- Sc-Ni-Fe-Sn compound ScNiFeSn (Imm2): ML-r2SCAN meta-GGA predicted Eg 0.00 eV
- amorphous Co67Sr24W5Zr4 oxide: ML-r2SCAN meta-GGA (remark: a learned potential made the glass) static relative permittivity 13.5